# Machine-learning estimates for possibly hypothetical materials (not first-principles results)

We ran ML-r²SCAN+rVV10 on a-Hf0.14Ag0.03As0.25Se0.58 (remark: a learned potential made the glass) and found that its formation energy relative to the pure elements is -0.46 eV per atom.

When Pt(100)/1L PbI2 is calculated with ML-r²SCAN+rVV10, the ideal work of separation (unrelaxed) is 1.54 J m-2.

When the (001) surface of Ba4Sr15Mg2Se18S3 (Ccce) (from the bulk band edges) is calculated with ML-DFT-HSE06, the IP is 5.10 eV.

We ran ML-DFT-HSE06 on Sr4LaSc2SbO11 (P21/c) and found that its electronic dielectric constant is 3.75.

We ran ML-DFT-r2SCAN on Ti8Rh7Al15 (Imm2) and found that its G is 86 GPa.

We ran ML-r²SCAN+rVV10 on RbCdCrS4 (P21/m) and found that its ΔHf is -0.85 eV per atom.

We ran ML-DFT-r2SCAN on an Ir3Mo gate on HfO2, with 4.5 O/nm² at the interface (remark: a learned potential made the glass) and found that its work of separation W_sep without relaxation is 2.70 J m-2.

We ran ML-DFT-r2SCAN on La4Si8NiPdPt6 (Amm2) and found that its ħω_p is 3.97 eV.

When Mg3ZnSi4P8 (P41212) is calculated with ML-HSE06 + SOC, the hole effective mass mh* is 1.08 mₑ.

When a-Zn0.58In0.22B0.12Ga0.08O1.21 is calculated with ML-r²SCAN+rVV10 (remark: a learned potential made the glass), the Young's modulus is 92 GPa.

When Tb_Hf in Tb2Hf2O5Te2 (I4/mmm) (in the growth that favours it most) is calculated with ML-r²SCAN with HSE06 band edges (remark: further charges may be stable), the formation energy with the Fermi level at midgap is 0.19 eV.

We ran ML-revTPSS on PdV2Si6 (Cmmm) and found that its estimated E_gap is 0.00 eV.

When the La impurity in Co at T = 900 K is calculated with ML-DFT-r2SCAN, the segregation free energy at grain boundaries (ΔF_seg) is -1.96 eV.

We ran ML-DFT-r2SCAN on the (100) surface plane of YIrCuSi2 (I-4m2) and found that its workfunction is 4.26 eV.

When K2CaF4 (I4/mmm) is calculated with ML-DFT-r2SCAN, the estimated E_gap is 6.96 eV.

We ran ML-DFT-r2SCAN on Sr4La2Ga17Ge6Pd5 (P-4m2) and found that its estimated E_gap is 0.00 eV.

We ran ML-DFT-r2SCAN on Y5As4Se (Immm) and found that its resistivity ρ at 300 K is 19.6 uOhm cm.

We ran ML-r²SCAN+rVV10 on Mg2TcHCl6 (R-3m) and found that its hole effective mass mh* is 8.3 mₑ.

We ran ML-r²SCAN+rVV10 on Sb(01-12)/1L PtSe2 and found that its ideal work of separation (unrelaxed) is 0.39 J m-2.

When the NaTa0.25Sb0.75O3/CaSn0.75Ge0.25O3 heterojunction (substrate: Sr0.5Pb0.5Ti0.75Ge0.25O3(001)) is calculated with an ML model of a dielectric-dependent hybrid + SOC (remark: this method failed a lab check), the valence band discontinuity ΔEv (positive if higher in the first layer) is -0.11 eV.

When neutral V_Se in Al5GeSe4 (P6322) (Se-rich) is calculated with ML-DFT-r2SCAN, the energy of formation is 3.36 eV.

We ran ML-HSE06 + SOC on the InGaAs (In fraction 0.0625)/In0.0625Al0.6875Ga0.25As0.5625Sb0.4375 heterojunction (substrate: InAs(110)) (remark: this method failed a lab check) and found that its conduction band discontinuity ΔEc (positive if higher in the second layer) is 1.04 eV.

We ran ML-DFT-PBEsol on TaRe2B (Cmcm) and found that its ΔHf is -0.46 eV per atom.

When the (201) surface plane of Ag5Au4Sn (P-1) is calculated with ML-DFT-r2SCAN, the workfunction is 4.67 eV.